Predictions of a model fitted to DFT for known or invented materials.

[ML-r2SCAN] Y3Zr5GaSO4 (space group P21/m): free-carrier plasma frequency = 2.38 eV
[ML-r2SCAN] SnRhBa (space group C2/m, #12): bulk modulus K = 35.8 GPa
[ML-HSE06 with spin–orbit coupling] GaAs/ZnS0.375Se0.625 heterostructure (substrate: GaAs(110)) (remark: this method failed a lab check): valence band lineup (GaAs measured from ZnS0.375Se0.625) = 1.09 eV
[ML-HSE06 with spin–orbit coupling] In0.5Ga0.5As0.9375P0.0625/In0.25Ga0.75As0.6875Sb0.3125 heterostructure (substrate: GaSb(001)) (remark: this method failed a lab check): conduction band lineup (In0.25Ga0.75As0.6875Sb0.3125 measured from In0.5Ga0.5As0.9375P0.0625) = 0.13 eV
[ML-r2SCAN+rVV10] C2H8N2 (space group P21/c): hole effective mass m_p* = 3.13 m₀
[ML-r2SCAN+rVV10 with HSE06 band edges] Cd (0001) on a CaF2 (110) substrate: n-type SBH = 4.03 eV
[ML-r2SCAN] V2ZrO4 (space group P3121, #152), neutral vanadium vacancy, V-rich: defect formation enthalpy ΔH_f = 0.83 eV
[ML-r2SCAN+rVV10] amorphous Ge43Sb24Te33 (at.%) (remark: a learned potential made the glass): Young modulus = 34.8 GPa
[ML-r2SCAN+rVV10] Cs2HgO2 (001)/cubic TaN (100) junction (remark: this method failed a lab check): work per unit area to separate the interface into two free surfaces = 0.26 J/m²
[ML-r2SCAN+rVV10 with HSE06 band edges] Mg2Si (110)/SiO2 (001) [I-42d] heterostructure: valence band lineup (Mg2Si measured from SiO2) = 5.24 eV
[ML-HSE06] CoFeCe (space group C2/m, #12): predicted energy band gap = 0.00 eV
[ML-r2SCAN] Ru2Sn4Ni13La16 (space group R3m, #160): predicted energy band gap = 0.00 eV
[ML-r2SCAN+rVV10] GaAlSeS2 (space group P3c1): bulk modulus K = 42.2 GPa
[ML-HSE06 with spin–orbit coupling] Si0.625Ge0.375/Si0.71875Ge0.28125 heterostructure (substrate: Si0.5Ge0.5(110)) (remark: this method failed a lab check): valence band lineup (Si0.625Ge0.375 measured from Si0.71875Ge0.28125) = 0.06 eV
[ML-r2SCAN+rVV10] single-layer antimonene supported on Bi (0001): unrelaxed W_sep = 0.31 J/m²
[an ML model of a dielectric-dependent hybrid with spin–orbit coupling] β-AlIn0.25Ga0.75O3/β-Ga2O3 heterostructure (substrate: β-Al0.25In0.25Ga1.5O3(001)) (remark: this method failed a lab check): conduction band lineup (β-Ga2O3 measured from β-AlIn0.25Ga0.75O3) = -0.54 eV